Predictions of a model fitted to DFT for real and hypothetical materials (not simulated directly)

Q: What does ML-r²SCAN+rVV10 give for AlP(111)A with a NbRu(110) overlayer (remark: this method failed a lab check)?
A: The work of interfacial separation is 3.07 J/m^2.

Q: What does ML-r²SCAN+rVV10 give for Ca₂V₂O₇(101) with a PrOBr(001) overlayer (remark: this method failed a lab check)?
A: The work of interfacial separation is 0.33 J/m^2.

Q: What does ML-r²SCAN+rVV10 give for TiSi(001) with a Nb₂Se(001) overlayer (remark: this method failed a lab check)?
A: The work of interfacial separation is 1.67 J/m^2.

Q: What does ML-r²SCAN+rVV10 give for Ir₃Si(101) with a MgAu(110) overlayer (remark: this method failed a lab check)?
A: The work of interfacial separation is 3.07 J/m^2.

Task: estimate the ML-r²SCAN+rVV10 result for Fm-3m ThN(110) on F-43m CdTe(110) (remark: this method failed a lab check).
Answer: work of interfacial separation 1.39 J/m^2

Q: What does ML-r²SCAN+rVV10 give for Sr₂In₂O₅(100) with a NiSi(001) overlayer, fit 2 (remark: this method failed a lab check)?
A: The work of interfacial separation is 3.02 J/m^2.

Q: What does ML-r²SCAN+rVV10 give for InSe(0001) (P6̄m2) with a FeNi₃(111) overlayer (remark: this method failed a lab check)?
A: The work of interfacial separation is 0.95 J/m^2.

Task: estimate the ML-r²SCAN+rVV10 result for ScVO₄(100) with an Ir₃Si₄(100) overlayer (remark: this method failed a lab check).
Answer: work of interfacial separation 1.42 J/m^2

Task: estimate the ML-r²SCAN+rVV10 result for InSb(100) with a SrO(100) overlayer (remark: this method failed a lab check).
Answer: work of interfacial separation 0.61 J/m^2

Task: estimate the ML-r²SCAN+rVV10 result for Pn-3m SiC2N4(100) on Pn-3m Ag2O(100) (remark: this method failed a lab check).
Answer: work of interfacial separation 1.45 J/m^2

Q: What does ML-r²SCAN+rVV10 give for SiO₂(100) (I4̄2d) with an AgScSe₂(101̄0) overlayer (remark: this method failed a lab check)?
A: The work of interfacial separation is 1.87 J/m^2.

Task: estimate the ML-r²SCAN+rVV10 result for ZrB₂(101̄1) with a Nb₄AlC₃(0001) overlayer (remark: this method failed a lab check).
Answer: work of interfacial separation 4.26 J/m^2